Properties predicted by machine learning (not calculations):

compound & space group & case & theory & remark & result \\
\hline
RuCu$_2$O$_4$ & Fddd, No. 70 & O$_{\mathrm{i}}$ center & ML-DFT-HSE06 & further charges may be stable & transition level above valence band (0/-1) 1.02 eV \\
ScAuS$_2$ & P-4m2, No. 115 & - & ML-r2SCAN+rVV10 & - & hole mass 0.97 m_e \\
BiY$_9$P$_2$O$_9$ & Pmn2$_1$, No. 31 & - & ML-r2SCAN+rVV10 & - & bulk modulus 107 GPa \\
La$_4$OIn$_3$ & Im-3m, No. 229 & - & ML-r2SCAN, from the Fermi surface & - & mean plasma frequency 2.78 eV \\
KTaO$_3$/BaSnO$_3$ heterojunction, coherently strained to (001)-oriented KTaO$_3$ & - & - & an ML model of a dielectric-dependent hybrid+SOC & this method failed a lab check & hole barrier from the first layer into the second 0.30 eV \\
Ag$_8$TiZr$_3$K$_8$Te$_{16}$ & P-3m1, No. 164 & - & ML-r2SCAN+rVV10 & - & mean electron mass 1.62 electron masses \\
CdCu$_2$SiS$_4$ & R3, No. 146 & temperature: 300 & ML-DFT-r2SCAN & - & mean lattice thermal conductivity with one isotope of each element at 300 K by the Boltzmann equation in r2SCAN 3.16 W/(m K) \\
Al0.875Ga0.125N/In0.0625Al0.3125Ga0.625N on In0.125Ga0.875N(0001) & - & - & ML-HSE06+SOC & this method failed a lab check & hole barrier from the first layer into the second -0.22 eV \\
MgAgPO$_4$ & Pnma, No. 62 & neutral V$_{\mathrm{P}}$ center, in the phosphorus-rich limit & ML-DFT-r2SCAN & - & defect formation energy 12.11 eV \\
bcc Ru & - & ruthenium vacancy migration, path: the easiest & ML-r2SCAN on a learned potential's paths & - & migration barrier 1.82 eV \\
V$_2$B$_3$ (111) (Cmcm) covered by BeSiN$_2$ (010) (Pna2$_1$) & - & - & ML-r2SCAN+rVV10 & this method failed a lab check & work of separation 2.54 J/m² \\
Sc/Ge (111) interface & - & - & ML-DFT-r2SCAN & - & interface energy -3.30 J/m² \\